Estimates, from a fitted model

ML-estimated bandgap [eV]
ErRb0.4Ag0.6W2O8: 3.36
La1.4Mg1.6Te4 [I-43d]: 1.37
Sc6MnSe11: 1.22
Cu1.71Ni0.29O: 2.38
V0.99Ta0.01Cu3Se4: 1.24
Cs2La2Sb2S9: 2.44
Gd2CF2: 1.17
TlLiSe1.7O0.3: 1.24
KAg2PO4: 3.16
Cr0.77Eu0.23Cl3: 2.21
Ge2.7Si0.3Sb2O9: 4.18
Sr3Sb2: 1.20
CsZn2BiBr2O3: 3.88
CsYCd0.05Hg0.95Se3: 2.49
Tl8SiSe6: 1.07
Si0.8P0.2: 1.02